Machine-learning estimates, not calculations

α-alumina, complex of F at an interstitial site and a Ca atom occupying an Al lattice site (F_i–Ca_Al) by ML-estimated HSE06 (remark: shallow levels aren't counted) => transition level ε(2+/1+) measured from the VBM 0.26 eV